We used a machine-learned model to estimate what the named method would give for every value below; these are not calculations or measurements. Some random noise has been added.

In the estimated r2SCAN meta-GGA description of a single H interstitial at the buried interface of HfRu-covered silicon(110) (remark: an idealized interface), the interfacial segregation energy (energy at the preferred interface site, taking the semiconductor interior as zero) is -0.86 eV.
With estimated HSE06 hybrid DFT, the binding energy E$_{b}$ for neutral defects (positive if bound) for Bi on N's site next to H on N's site in BN (F-43m) is about 1.40 eV.
Method: estimated HSE06 hybrid DFT; property: binding energy (positive if they attract) (between neutral defects); structure: the (V_S–In_W) defect complex in 2H-tungsten(IV) sulfide (P6₃/mmc); value: about 1.59 eV.
The predicted E_bind (neutral pair from neutral constituents, positive if bound) for a pair made of Sr-site Fe and Ti-site vanadium in tetragonal SrTiO3 (I4/mcm), using estimated HSE06 hybrid DFT, is 0.7 eV.
